compound  space group  method  remark  result
Al0.25Ga0.75Sb/ZnTe on GaSb(110)  -  ML-HSE06 + SOC  this method failed a lab check  VBO (Al0.25Ga0.75Sb relative to ZnTe) 0.71 eV
melt-quenched amorphous SiYMgON (19.7 at.% Si, 16.4 at.% Y, 4.9 at.% Mg, 39.6 at.% O and 19.5 at.% N)  -  ML-HSE  a learned potential made the glass  estimated E_g including tail states 4.30 eV
a-Mo–Si–B (76 at.% Mo, 3 at.% Si and 21 at.% B)  -  ML-r²SCAN  a learned potential made the glass  volumetric mass density 9.12 g cm⁻³
melt-quenched amorphous Ge–Sb–Se–S (31 at.% Ge, 23 at.% Sb, 16 at.% Se and 30 at.% S)  -  ML-r2SCAN+D3  a learned potential made the glass  E_form -0.10 eV/atom
Ca3SeO5  R3m  ML-r2SCAN+rVV10  -  estimated band gap 3.49 eV
Hf3Ta4Nb2Si3C6  P2  ML-r²SCAN  -  estimated band gap 0.00 eV
P-1 Ca2V2O7(101) deposited on P63mc AlN(11-20)  -  ML-r2SCAN+rVV10  this method failed a lab check  work of separation per unit area 1.21 J m⁻²
Pm-3m Mg3NF3(100) deposited on Pnnm OsSb2(001)  -  ML-r2SCAN+rVV10  this method failed a lab check  work of separation per unit area 0.91 J m⁻²